Surrogate-model predictions

## α-Al2O3 in R-3c, interstitial Cl next to interstitial Cu
ML-HSE06 results
remark: shallow levels aren't counted
(0/2-) CTL above the VBM: 7.47 eV

## monoclinic hafnium oxide in P2_1/c, No. 14, (Sr_Hf–Ni_Hf) defect complex
ML-estimated HSE06 results
remark: shallow levels aren't counted
(2-/3-) CTL above the VBM: 2.24 eV

## wurtzite gallium nitride in P6_3mc, No. 186, (Cr_i–Al_Ga) defect complex
ML-HSE06 results
remark: shallow levels aren't counted
(3+/2+) CTL above the VBM: 0.58 eV

## m-zirconia, (N_i–F_i) defect complex
ML-predicted HSE06 results
remark: shallow levels aren't counted
(2-/3-) CTL above the VBM: 3.86 eV

## 4H-silicon carbide, (Fe_i–B_Si) defect complex
ML-HSE06 results
remark: shallow levels aren't counted
(0/-) CTL above the VBM: 3 eV

## monoclinic ordered Hf0.5Zr0.5O2 in Pc, No. 7, (O_i–As_O) defect complex, an ordered alloy
ML-predicted HSE06 results
remark: shallow levels aren't counted
(3+/+) CTL above the VBM: 2.41 eV

## wurtzite aluminum nitride, (Sr_Al–Ge_Al) defect complex
surrogate HSE06 results
remark: shallow levels aren't counted
(2+/+) CTL above the VBM: 0.31 eV

## wurtzite ZnO in P63mc, Mn on Zn's site next to P on Zn's site
ML-predicted HSE06 results
remark: shallow levels aren't counted
(3+/+) CTL above the VBM: 1.75 eV

## β-Si3N4 in P63/m, Si on N's site next to Zn on Si's site
ML-HSE06 results
remark: shallow levels aren't counted
(+/0) CTL above the VBM: 2.48 eV

## bixbyite indium oxide in Ia-3, No. 206, (Zn_In–Mn_In) defect complex
surrogate HSE06 results
remark: shallow levels aren't counted
(0/-) CTL above the VBM: 1.94 eV

## beta-Ga2O3 in C2/m, Mn on Ga's site next to S on O's site
estimated HSE06 results
remark: shallow levels aren't counted
(0/-) CTL above the VBM: 2.86 eV

## hexagonal La2O3 in P-3m1, Mg on La's site next to interstitial H
ML-predicted HSE06 results
remark: shallow levels aren't counted
(+/0) CTL above the VBM: 0.67 eV

## BN in F-43m, Mg on B's site next to Ti on B's site
estimated HSE06 results
remark: shallow levels aren't counted
(-/2-) CTL above the VBM: 5.72 eV

## rutile (titanium dioxide), (Te_O–N_O) defect complex
ML-HSE06 results
remark: shallow levels aren't counted
(+/-) CTL above the VBM: 1.79 eV

## rhombohedral lanthanum aluminate, (Mn_i–V_La) defect complex
estimated HSE06 results
remark: shallow levels aren't counted
(+/0) CTL above the VBM: 1.8 eV

## zinc-blende indium phosphide, (Mg_In–As_In) defect complex
ML-estimated HSE06 results
remark: shallow levels aren't counted
(0/-) CTL above the VBM: 1.15 eV

## InGaZnO4 in P2/m, Fe on In's site next to Nb on Zn's site, an ordered alloy
ML-HSE06 results
remark: shallow levels aren't counted
(3+/2+) CTL above the VBM: 1.62 eV

## diamond cubic silicon, (N_i–Pd_Si) defect complex
ML-HSE06 results
remark: shallow levels aren't counted
(0/-) CTL above the VBM: 0.75 eV

## 2H-MoS2 in P63/mmc, Nb on Mo's site next to Si on Mo's site
ML-estimated HSE06 results
remark: shallow levels aren't counted
(2-/3-) CTL above the VBM: 1.26 eV

## cubic boron arsenide in F-43m, No. 216, (V_B–Y_B) defect complex
estimated HSE06 results
remark: shallow levels aren't counted
(-/2-) CTL above the VBM: 1.31 eV

## cubic calcium fluoride, (Li_i–Li_i) defect complex
ML-estimated HSE06 results
remark: shallow levels aren't counted
(2+/0) CTL above the VBM: 8.15 eV

## rutile tin dioxide in P4_2/mnm, No. 136, (Y_Sn–Si_O) defect complex
ML-HSE06 results
remark: shallow levels aren't counted
(5+/3+) CTL above the VBM: 1.75 eV

## alpha-quartz silica, (Na_i–Na_Si) defect complex
estimated HSE06 results
remark: shallow levels aren't counted
(+/0) CTL above the VBM: 1.05 eV

## zinc-blende GaAs in F-43m, C on Ga's site next to interstitial Ni
estimated HSE06 results
remark: shallow levels aren't counted
(+/-) CTL above the VBM: 1.09 eV